Estimates from a network trained on simulations.

At the ML-r2SCAN meta-GGA level, Ba2Y4Zn3Sn [P-4m2, #115] shows an absorption cross section per unit volume of a small sphere in water from 700 to 1350 nm of 6.6 μm²/μm³.